Calculated results with some random noise added

Calculations on B interstitial in TiSi2 (space group Fddd) (C54) with approximate r2SCAN yield a migration barrier (along [1 1 0]) of 2.15 eV.
With approximate HSE06, we obtain for Ti on interstitial sites, q = +4 in rhombohedral LiTaO3 a migration enthalpy (in all three dimensions) of 3.52 eV.
With approximate HSE06, we obtain for Cu on Ga's site next to interstitial H in zinc-blende GaAs (space group F-43m) a ε(0/-1) above the valence band maximum of 0.57 eV.
With approximate HSE06, we obtain for Zr on Hf's site next to a vacancy of Hf in HfO2 (space group Pca21) (remark: Zr_Hf–v_Hf can rearrange into a lower defect; v_Hf can rearrange into a lower defect) a binding energy (positive if they attract) (Zr_Hf(0) + v_Hf(-2) → Zr_Hf–v_Hf(-2)) of 0.3 eV.
With approximate HSE06, we obtain for the Hf_Al-Zr_Al complex in wurtzite AlN a binding energy (positive if they attract) (Hf_Al(+1) + Zr_Al(0) → Hf_Al–Zr_Al(+1)) of 0.4 eV.
Calculations on Mg in place of one Ga atom beside As substituting for N in wurtzite GaN with approximate HSE06 (remark: As_N–Mg_Ga can rearrange into a lower defect) yield a binding energy (positive if they attract) (As_N(+1) + Mg_Ga(-1) → As_N–Mg_Ga(0)) of 0.59 eV.
With approximate r2SCAN, we obtain for vacancy-mediated nitrogen diffusion in ZnS (space group F-43m) (zinc-blende, on S's site, paired with a vacancy of S, charge -1) (remark: The lowest form's or the saddle's largest moves, in the smaller cell and then in HSE06, add up to over 0.8 Å, so HSE06's value is less sure) a long-range migration barrier (in all three dimensions) of 3.29 eV.
With approximate r2SCAN, we obtain for Ti_Sc bound to a nearest-neighbour Sc vacancy, q = -2 in bixbyite Sc2O3 a kinetic barrier to long-range diffusion (in all three dimensions) of 2.7 eV.
With approximate HSE06, we obtain for the 1NN complex of one Hf atom in place of a host Zr atom with the F_i defect in monoclinic ZrO2 (remark: Hf_Zr–F_i(+1) can rearrange into a lower defect; Hf_Zr–F_i can rearrange into a lower defect; F_i(+1) can rearrange into a lower defect; F_i can rearrange into a lower defect) a stabilization energy of the pair in Hf_Zr(0) + F_i(+1) → Hf_Zr–F_i(+1) of 0.56 eV.
With approximate HSE06, we obtain for a vacant O site immediately neighbouring a single H interstitial in hexagonal La2O3 (space group P-3m1) a binding energy (positive if they attract) (v_O(+2) + H_i(+1) → v_O–H_i(+3)) of -0.57 eV.
Calculations on a nearest-neighbor pair of Ga in place of one Si atom and B at a Si site in α-quartz SiO2 with approximate HSE06 yield a binding energy for E_F pinned at mid-gap of -1.09 eV.
With approximate HSE06, we obtain for a vacant Hf site beside Ta substituting for Hf in HfZrO4 (space group Pc) (an ordered alloy) (remark: v_Hf can rearrange into a lower defect) a binding energy (positive if they attract) (Ta_Hf(+1) + v_Hf(-4) → Ta_Hf–v_Hf(-3)) of 0.99 eV.
Calculations on the S_Si-F_i pair in diamond cubic Si (space group Fd-3m) with approximate HSE06 yield a binding energy of the complex formed via S_Si(+1) + F_i(-1) → S_Si–F_i(0) of 1.63 eV.
With approximate HSE06, we obtain for a complex of Mg substituting for B and Mg substituting for B at nearest-neighbour separation in c-BN a charge transition level (0/-1) below the conduction band minimum of 5.36 eV.
With approximate HSE06, we obtain for a single S atom replacing O in the first coordination shell of interstitial Ga in β-Ga2O3 (space group C2/m) (remark: S_O–Ga_i(+7) may not be converged; S_O(+4) may not be converged; the host may rearrange around S_O(+4)) a fixed-charge binding energy for S_O(+4) + Ga_i(+3) → S_O–Ga_i(+7) of -2.4 eV.
Calculations on interstitial Cu atoms in the +1 charge state in wurtzite ZnO with approximate HSE06 yield a migration barrier (within the (0 0 1) plane) of 0.05 eV.